Surrogate-model predictions

ML-HSE06 hybrid DFT run on wurtzite GaN, C atom occupying a N lattice site adjacent to a Zr atom occupying a Ga lattice site finished: pair binding energy for C_N′ + Zr_Ga• → (C_N–Zr_Ga)× (positive if bound) = 0.5 eV
surrogate HSE06 hybrid DFT run on cubic Cu2O (Pn-3m, no. 224), In atom occupying a Cu lattice site adjacent to Fe in an interstitial position finished: pair binding energy for Fermi level in the middle of the gap (positive if bound) = -0.04 eV
estimated HSE06 hybrid DFT run on C-type Sc2O3, F atom occupying an O lattice site adjacent to a Hf atom occupying a Sc lattice site finished: pair binding energy for F_O• + Hf_Sc• → (F_O–Hf_Sc)•• (positive if bound) = -0.36 eV
ML-predicted HSE06 hybrid DFT run on bixbyite In2O3 (Ia-3, no. 206), Mo atom occupying an In lattice site adjacent to a Si atom occupying an In lattice site finished: pair binding energy for Mo_In• + Si_In• → (Mo_In–Si_In)•• (positive if bound) = -0.07 eV
ML-estimated HSE06 hybrid DFT run on quartz-type GeO2, Mg atom occupying a Ge lattice site adjacent to a Ti atom occupying a Ge lattice site finished: pair binding energy for Fermi level in the middle of the gap (positive if bound) = 0.49 eV
estimated HSE06 hybrid DFT run on c-Si, substitutional Ag impurity adjacent to Co in an interstitial position finished: pair binding energy for Fermi level in the middle of the gap (positive if bound) = 0.88 eV
ML-predicted HSE06 hybrid DFT run on cubic BN (F-43m, no. 216), Cl in an interstitial position adjacent to Na in an interstitial position finished: pair binding energy for neutral pair from neutral constituents (positive if bound) = 2.98 eV
ML-predicted HSE06 hybrid DFT run on A-type La2O3, Zn atom occupying a La lattice site adjacent to Be in an interstitial position finished: pair binding energy for Zn_La• + Be_i•• → (Zn_La–Be_i)••• (positive if bound) = 0.61 eV
estimated HSE06 hybrid DFT run on w-AlN, O atom occupying a N lattice site adjacent to vanadium in an interstitial position finished: pair binding energy for O_N′ + vanadium_i× → (O_N–vanadium_i)′ (positive if bound) = 1.35 eV
ML-estimated HSE06 hybrid DFT run on diamond (C), substitutional F impurity adjacent to a substitutional Si impurity finished: pair binding energy for Fermi level at the valence band maximum (positive if bound) = 1.68 eV
ML-estimated HSE06 hybrid DFT run on diamond-cubic Ge (Fd-3m), interstitial Cl next to interstitial Ni finished: pair binding energy for Fermi level at the conduction band minimum (positive if bound) = 0.28 eV
ML-predicted HSE06 hybrid DFT run on InGaZnO4 (P2/m), Ca on In's site next to interstitial H, an ordered alloy finished: pair binding energy for Ca_In′ + H_i• → (Ca_In–H_i)× (positive if bound) = 0.7 eV
surrogate HSE06 hybrid DFT run on zincblende ZnTe, B atom occupying a Zn lattice site adjacent to a Cl atom occupying a Te lattice site finished: pair binding energy for B_Zn• + Cl_Te′ → (B_Zn–Cl_Te)× (positive if bound) = 0.87 eV
surrogate HSE06 hybrid DFT run on α-quartz SiO2 (P3221), As on O's site next to interstitial Na finished: pair binding energy for Fermi level in the middle of the gap (positive if bound) = 1.38 eV
ML-estimated HSE06 hybrid DFT run on zincite (ZnO), C atom occupying an O lattice site adjacent to H in an interstitial position finished: pair binding energy for neutral pair from neutral constituents (positive if bound) = 1.97 eV
ML-predicted HSE06 hybrid DFT run on o-HfO2 (Pca2_1, no. 29), K atom occupying a Hf lattice site adjacent to H in an interstitial position finished: pair binding energy for neutral pair from neutral constituents (positive if bound) = 5.04 eV
estimated HSE06 hybrid DFT run on monoclinic ZrO2 (P21/c), Ag on Zr's site next to Mg on Zr's site finished: pair binding energy for Ag_Zr′ + Mg_Zr′′ → (Ag_Zr–Mg_Zr)′′′ (positive if bound) = 0.34 eV
ML-predicted HSE06 hybrid DFT run on ZB InP, Hf atom occupying an In lattice site adjacent to a Hf atom occupying an In lattice site finished: pair binding energy for neutral pair from neutral constituents (positive if bound) = -0.29 eV
ML-HSE06 hybrid DFT run on alpha-Al2O3 (R-3c, no. 167), F atom occupying an O lattice site adjacent to a Ta atom occupying an Al lattice site finished: pair binding energy for F_O• + Ta_Al•• → (F_O–Ta_Al)••• (positive if bound) = -0.98 eV
ML-predicted HSE06 hybrid DFT run on β-Si3N4, Se atom occupying a N lattice site adjacent to a Sr atom occupying a Si lattice site finished: pair binding energy for Se_N• + Sr_Si′ → (Se_N–Sr_Si)× (positive if bound) = 1.42 eV
estimated HSE06 hybrid DFT run on 2H-WS2 (P63/mmc), As on W's site next to Ti on W's site finished: pair binding energy for Fermi level in the middle of the gap (positive if bound) = -0.46 eV
estimated HSE06 hybrid DFT run on zinc-blende ZnSe (F-43m), Be on Zn's site next to C on Se's site finished: pair binding energy for Be_Zn× + C_Se•• → (Be_Zn–C_Se)•• (positive if bound) = 0.32 eV
ML-predicted HSE06 hybrid DFT run on anatase TiO2, C in an interstitial position adjacent to Na in an interstitial position finished: pair binding energy for Fermi level at the conduction band minimum (positive if bound) = 0.31 eV
ML-estimated HSE06 hybrid DFT run on β-Ga2O3, S atom occupying an O lattice site adjacent to C in an interstitial position finished: pair binding energy for S_O× + C_i•• → (S_O–C_i)•• (positive if bound) = -0.02 eV